Calculated results with some random noise added

At the approximate HSE06 hybrid DFT level, a defect pair of a vacant O site and Al substituting for Zr in baddeleyite (ZrO2) shows a pairing energy for Al_Zr′ + Va_O•• → (Al_Zr-Va_O)• (> 0 is attractive) of 1.25 eV.

According to approximate HSE06 hybrid DFT, a defect pair of an interstitial F atom and Se at a substitutional site in diamond cubic Si (space group No. 227) has a pairing energy for Se_Si× + F_i• → (Se_Si-F_i)• (> 0 is attractive) of 1.68 eV.

According to approximate HSE06 hybrid DFT, a defect pair of S at a substitutional site and Ge at a substitutional site in C (space group No. 227) has a pairing energy for Ge_C× + S_C• → (Ge_C-S_C)• (> 0 is attractive) of -0.3 eV.

At the approximate HSE06 hybrid DFT level, a defect pair of N substituting for O and F substituting for O in ordered Hf0.5Zr0.5O2 (space group No. 7) (ordered mixed crystal) shows a pairing energy for F_O• + N_O• → (F_O-N_O)•• (> 0 is attractive) of -0.02 eV.

At the approximate HSE06 hybrid DFT level, a defect pair of an interstitial F atom and Sr substituting for Hf in baddeleyite-type HfO2 (remark: Sr_Hf–F_i(-1) can rearrange into a lower defect; the host may rearrange around Sr_Hf–F_i(-1); Sr_Hf–F_i can rearrange into a lower defect; the host may rearrange around Sr_Hf(0); F_i can rearrange into a lower defect) shows a pairing energy for Sr_Hf× + F_i′ → (Sr_Hf-F_i)′ (> 0 is attractive) of 2.23 eV.